Estimates, from a fitted model

# ML-estimated fundamental gap [electron volts]; ML-estimated modulus of elasticity [gigapascals]
Mg3SnBrN3 2.8 120
Li0.95Zn0.05Ge1.9Ga0.1N3 3.8 210
Zr0.3Hf0.7Se2 1.0 56
Rb2P2S6 2.9 17
La2W4O15 4.1 75
Sr2CdSe3 2.6 59
CsHg0.6Cd3.4Ga5Te12 1.6 38
Ga1.96Cu0.04O3 4.7 220
Cd0.07In0.93O0.07As0.93 0.51 65
AgIn0.44Ga0.56Se2 1.5 43
K0.04Tl3.96PbSe3 0.38 40
ZrPtPbS5 1.1 58
PIrN5 2.6 140
Zn2SiSe4 3.0 65
ErP2Bi0.25Sb0.75O8 4.3 100
Sb0.1Bi0.9SeI (Pnma) 1.3 27
La4Ti(SeO)4 0.51 90
NH18Si2C6PCl2 5.7 11
Sn0.85Ge0.15Se 0.9 42
Zn0.74Mg0.26Ga2O4 4.6 210
RbI0.5Br0.5 6.1 14
Mn8Br3O10 2.1 71
SrHgSnO4 3.0 120
Sr2MnReO6 0.71 150
orthorhombic Cs19Hg7H19Se19N4O4 (Cmcm) 1.8 19
Rb4Hg(SiSe3)2 2.4 21
RbTe4InHg2 1.2 26
Al0.7Ga0.3As0.56Sb0.44 1.5 90
Ag0.27Rb0.73AsS2 2.1 23
Dy3Al0.5SiSe6.3Te0.7 1.7 70
CuI2WO6 2.3 53
CdBrCl 5.0 27